Wherever a method is named below, the value is a machine-learned estimate of what it would give, not a calculation or measurement. Some random noise has been added.

For C at an interstitial site attached to a vacancy whose nearest neighbours include four Bi in Si (Fd-3m), the interstitial trapping energy (energy before capture minus energy after, neutral charge states throughout) expected from estimated HSE06 is 0.73 eV.
With the estimated r2SCAN functional, the energy of segregation (dopant at the optimal interface site minus dopant in the semiconductor) for one Mg atom in place of a host Si atom where Zr5Ge3 (Mn5Si3 type) meets Si(110) (remark: an idealized interface) works out to -2.69 eV.
The table lists the estimated HSE06 pairwise binding energy for the first-neighbour pair formed by substitutional F on the O site and the Au_Zn substitutional defect in ZnO (remark: all defects neutral) as 2.54 eV.
Next is the Rh(111)-on-WO3(010) (monoclinic tungsten trioxide structure) interface carrying B at a dose of 8.1e14 cm^-2 (remark: not checked against measurements), where estimated r2SCAN puts the work of separation after relaxation at 1.18 J/m².
Within estimated HSE06, the binding energy (energy released when two neutral defects form a neutral pair) for the Be-on-Si substitution adjacent to the Ti_i defect in Si (Fd-3m) comes to about 2.35 eV.
The interstitial detachment energy (cost of moving the added interstitial far from the cluster, all species neutral) that estimated HSE06 assigns to the complex formed when an extra Na atom between lattice sites joins a vacancy with one In on neighbouring lattice sites in silicon is about 1.75 eV.
The trap binding energy (last interstitial only, all species neutral, positive if trapped) for a monovacancy with four Bi substituted in its first shell in germanium after capturing Na at an interstitial site, according to estimated HSE06, is 0.6 eV.
What does estimated HSE06 give for the defect-pair binding energy (all species neutral, positive for attraction) of a complex of the C_i defect and the B_Ge substitutional defect at nearest-neighbour separation in SiGe, ordered as zinc blende (the real alloy is random)? 2.09 eV.
The value we adopt for the estimated r2SCAN+rVV10 relaxed separation energy per unit area of Ce(001) on Ta2C(01-12) (anti-CdI2 structure) with 4.4e14 atoms/cm² of C trapped beneath the film (remark: this method has passed no lab check, and failed one on pairs that react) is 3.3 J/m².
The estimated HSE06 number for the binding energy (cost of moving the two defects far apart, all species neutral) of SiGe containing the Ru_Ge substitutional defect and an extra vanadium atom between lattice sites as nearest neighbours is 1.9 eV.
The short answer is that the estimated r2SCAN relaxed work of separation for an overlayer of Ir(001) on IrO2(110) (rutile structure) with O impurities at 1.0e15 cm⁻² at the buried interface (remark: not checked against measurements) is 0.9 J/m2.
The film-substrate work of separation (including relaxation, with the impurity remaining on the surface where it is more stable) for Sb(0001) on wurtzite-type AlN(11-20) with 2.8e14 O atoms per square centimetre where the two meet (remark: not checked against measurements), according to estimated r2SCAN, is 1.1 J/m2.
